Estimates for ideal, clean interfaces

ML-predicted r2SCAN+rVV10 run on cubic FeNi3(111) deposited on TiSi2(010) [Fddd] finished: work per unit area to separate the interface into two free surfaces = 3.81 J m⁻²
ML-predicted r2SCAN+rVV10 run on NiAs-type RhTe(10-10) deposited on sulvanite-type Cu3TaTe4(110) (remark: this method failed a lab check: work of separation) finished: work per unit area to separate the interface into two free surfaces = 0.71 J m⁻²
ML-predicted r2SCAN+rVV10 run on hexagonal Tm(10-11) deposited on hexagonal SrAs(10-10) (remark: this method failed a lab check: work of separation) finished: work per unit area to separate the interface into two free surfaces = 1.85 J m⁻²
ML-predicted r2SCAN+rVV10 run on anti-ThCr2Si2-type Gd2BiO2(103) deposited on H-phase Ti2AlN(0001) finished: work per unit area to separate the interface into two free surfaces = 3.05 J m⁻²
ML-predicted r2SCAN+rVV10 run on cubic TiC(100) deposited on cubic Mo3Si(100) finished: work per unit area to separate the interface into two free surfaces = 2.78 J m⁻²
ML-predicted r2SCAN+rVV10 run on rhombohedral ZnSnF6(01-12) deposited on orthorhombic FeP2(001) finished: work per unit area to separate the interface into two free surfaces = 1.17 J m⁻²
ML-predicted r2SCAN+rVV10 run on cubic YB12(111) deposited on cubic Ge(111) (remark: this method failed a lab check: work of separation) finished: work per unit area to separate the interface into two free surfaces = 2.3 J m⁻²
ML-predicted r2SCAN+rVV10 run on Re(0001) on ζ-Fe2N-structured V2C(110) (remark: this method has passed no lab check, and failed one on pairs that react) finished: reversible work per unit area to separate the interface into two free surfaces = 4.97 J m⁻²
ML-predicted r2SCAN+rVV10 run on body-centered cubic Na(110) deposited on monoclinic BeP2(11-1) (remark: this method failed a lab check: work of separation) finished: work per unit area to separate the interface into two free surfaces = 0.75 J m⁻²
ML-predicted r2SCAN+rVV10 run on Fm-3m Pt(110) on R-3m B13C2(0001) finished: work per unit area to separate the interface into two free surfaces = 4.54 J m⁻²
ML-predicted r2SCAN+rVV10 run on F-43m CuCl(110) on F-43m ZnS(100) finished: work per unit area to separate the interface into two free surfaces = 0.76 J m⁻²
ML-predicted r2SCAN+rVV10 run on L-Mg2NF(101) deposited on hexagonal PbI2(0001) [4H polytype] finished: work per unit area to separate the interface into two free surfaces = 0.32 J m⁻²
ML-predicted r2SCAN+rVV10 run on TaN(10-11) [P-6m2] deposited on B1 KF(100) (remark: this method failed a lab check: work of separation) finished: work per unit area to separate the interface into two free surfaces = 0.78 J m⁻²
ML-predicted r2SCAN+rVV10 run on hexagonal WB2(0001) deposited on MgCu2-type HfMo2(110) finished: work per unit area to separate the interface into two free surfaces = 5.09 J m⁻²
ML-predicted r2SCAN+rVV10 run on cubic HfB12(111) deposited on orthorhombic Mo2C(010) finished: work per unit area to separate the interface into two free surfaces = 5.41 J m⁻²
ML-predicted r2SCAN+rVV10 run on Zn(0001) on Mo-terminated A15-structured Mo3Si(110) (remark: this method has passed no lab check, and failed one on pairs that react) finished: reversible work per unit area to separate the interface into two free surfaces = 3.77 J m⁻²
ML-predicted r2SCAN+rVV10 run on Pm-3n V3Sn(100) on P-6m2 ZrTe(10-11) finished: work per unit area to separate the interface into two free surfaces = 2.95 J m⁻²
ML-predicted r2SCAN+rVV10 run on orthorhombic perovskite YScO3(100) deposited on tetragonal Cu2ZnGeS4(001) finished: work per unit area to separate the interface into two free surfaces = 0.73 J m⁻²
ML-predicted r2SCAN+rVV10 run on tetragonal Ta4N5(001) deposited on cubic TaC(100) finished: work per unit area to separate the interface into two free surfaces = 2.34 J m⁻²
ML-predicted r2SCAN+rVV10 run on hexagonal Co(10-10) deposited on ε-GaSe(0001) (remark: this method failed a lab check: work of separation) finished: work per unit area to separate the interface into two free surfaces = 0.63 J m⁻²
ML-predicted r2SCAN+rVV10 run on hexagonal LiPd(10-11) deposited on tetragonal GeO2(100) (remark: this method failed a lab check: work of separation) finished: work per unit area to separate the interface into two free surfaces = 1.59 J m⁻²
ML-predicted r2SCAN+rVV10 run on hexagonal MoP(10-10) deposited on orthorhombic CrB(021) finished: work per unit area to separate the interface into two free surfaces = 4.65 J m⁻²
ML-predicted r2SCAN+rVV10 run on hexagonal close-packed Os(10-10) deposited on tetragonal AgInS2(110) (remark: this method failed a lab check: work of separation) finished: work per unit area to separate the interface into two free surfaces = 2.4 J m⁻²
ML-predicted r2SCAN+rVV10 run on Ta(110) on aluminium diboride-structured MgB2(10−11) (remark: this method has passed no lab check, and failed one on pairs that react) finished: reversible work per unit area to separate the interface into two free surfaces = 4.11 J m⁻²